1. CaCuZn [P-62m]: ML-DFT-r2SCAN reflectance (dip in reflectance) 59 %
2. CuLa2Nb [P4/mmm]: ML-DFT-r2SCAN reflectance (dip in reflectance) 57 %
3. SiSrZn2 [P63/mmc]: ML-DFT-r2SCAN reflectance (dip in reflectance) 42 %
4. Ag5AuMn2RbSe10 [C2/m]: ML-DFT-r2SCAN reflectance (dip in reflectance) 28 %
5. CrMn4Te8 [C2/m]: ML-r2SCAN+rVV10 reflectance (dip in reflectance) 36 %
6. Ag3Ba2Mo6Y [P4/mmm]: ML-DFT-r2SCAN reflectance (dip in reflectance) 51 %
7. Pd6ScY5 [P-6m2]: ML-DFT-r2SCAN reflectance (dip in reflectance) 31 %
8. C2Ge2NbTa3 [P3m1]: ML-DFT-r2SCAN reflectance (dip in reflectance) 46 %
9. AlGaSr [P-6m2]: ML-DFT-r2SCAN reflectance (dip in reflectance) 32 %
10. BePd2Ga2 [P-3m1]: ML-DFT-r2SCAN reflectance (dip in reflectance) 41 %
11. C2Y3 [P-3m1]: ML-DFT-r2SCAN reflectance (dip in reflectance) 30 %
12. FePd7 [Cmmm]: ML-DFT-r2SCAN reflectance (dip in reflectance) 63 %
13. Mo4ScV5 [P4/mmm]: ML-DFT-r2SCAN reflectance (dip in reflectance) 54 %
14. As2BaNbRh [I-4m2]: ML-DFT-r2SCAN reflectance (dip in reflectance) 36 %
15. Ca4Ge3Ir [Pmm2]: ML-DFT-r2SCAN reflectance (dip in reflectance) 39 %
16. HfTi3As4 [Cm]: ML-DFT-r2SCAN reflectance (dip in reflectance) 41 %
17. Ag3Ca2Mg [Cm]: ML-DFT-r2SCAN reflectance (dip in reflectance) 72 %
18. HfPt3Sc2Y [P21/c]: ML-DFT-r2SCAN reflectance (dip in reflectance) 32 %
19. Ti5Ga [Cmcm]: ML-DFT-r2SCAN reflectance (dip in reflectance) 51 %
20. AgAuLaY [F-43m]: ML-DFT-r2SCAN reflectance (dip in reflectance) 36 %
21. EuCaPd2As2 [P-3m1]: ML-DFT-r2SCAN reflectance (dip in reflectance) 34 %
22. Ni2PdTm5 [I4/mcm]: ML-DFT-r2SCAN reflectance (dip in reflectance) 49 %
23. InHfS [R3]: ML-DFT-r2SCAN reflectance (dip in reflectance) 41 %
24. FeSn2Zr [P-4m2]: ML-DFT-r2SCAN reflectance (dip in reflectance) 48 %